# Estimates from a network trained on simulations for real and hypothetical materials (not simulated directly)

With ML-r²SCAN, we obtain for Ba₃Ti₂O₆ (I4/mmm) a density of 5.8 g/cm³.
With ML-r2SCAN+rVV10, we obtain for Ca₉Sb₂Se₃O₃ (Pca2₁) a density of 3.8 g/cm³.